ML-r2SCAN+rVV10 gives rock-salt ThGe(100) with a hexagonal MoN(10$\bar{1}$0) overlayer (remark: this method failed a lab check) an ideal work of separation (W$_{sep}$) of 2.6 J/m².

ML-r2SCAN+rVV10 gives Cd(0001) on MgF2(110) (rutile structure) (remark: this method failed a lab check) a separation work of 0.4 J/m².

ML-r2SCAN+rVV10 predicts that a Ru(0001)/LaInO$_{3}$(001) stack (remark: this method failed a lab check) has a separation work of 2.1 J/m².

ML-r2SCAN+rVV10 predicts that ordered HgGa$_{0.2}$Al$_{1.8}$Te$_{4}$(101) (I$\bar{4}$) has a specific surface energy of 0.5 J/m².

ML-r2SCAN+rVV10 gives a-In$_{0.24}$Te$_{0.48}$Se$_{0.28}$ (remark: a learned potential made the glass) an energy of formation of -0.2 eV atom⁻¹.

ML-DFT-r2SCAN gives a dilute Si solute in Zr (P6/mmm) a solution energy relative to the elemental solute of -1.0 eV.

ML-r2SCAN+D3 gives a-Ge$_{0.14}$Si$_{0.14}$Se$_{0.28}$S$_{0.44}$ (remark: a learned potential made the glass) a ΔE$_{f}$ of -0.4 eV atom⁻¹.

ML-r2SCAN+rVV10 predicts that Pca21 PtGeSe(010) on Fd-3m Si(110), fit 2 (remark: this method failed a lab check) has an ideal work of separation (W$_{sep}$) of 1.8 J/m².

ML-DFT-r2SCAN gives Co$_{5}$Ga$_{2}$Ge$_{2}$ (R$\bar{3}$m) a bulk modulus B$_{0}$ of 167 GPa.

ML-DFT-r2SCAN predicts that a crystalline MoWN$_{2}$ electrode on a-HfO$_{2}$ (remark: a learned potential made the glass; this method failed a lab check) has a metal gate effective work function of 4.4 eV.

ML-r2SCAN+U gives Na$_{2}$Bi(O$_{2}$)$_{3}$ (R$\bar{3}$) a bulk modulus B$_{0}$ of 43 GPa.

ML-r2SCAN with HSE06 band edges gives MgAu on BP(110) (remark: this method failed a lab check) an electron barrier height of 1.4 eV.

ML-DFT-HSE06 predicts that ordered LaAgSe$_{1.5}$S$_{0.5}$ (P2$_{1}$) has a predicted band gap of 1.8 eV.

ML-DFT-r2SCAN predicts that the (041) surface of Li7Sc3Zn3In15 (Pbam) has a work function Φ of 3.9 eV.

ML-r2SCAN+rVV10 with HSE06 band edges gives monolayer h-BN on In(101) (remark: this method failed a lab check) an electron barrier height of 2.5 eV.

ML-r2SCAN+rVV10 with HSE06 band edges predicts that an As-on-Sr antisite defect in Cs$_{2}$Sr$_{3}$As$_{14}$ (P4$_{2}$/nmc) (at the allowed chemical potentials that minimize its formation energy) (remark: further charges may be stable) has a formation energy for E$_{F}$ in the middle of the band gap of 1.2 eV.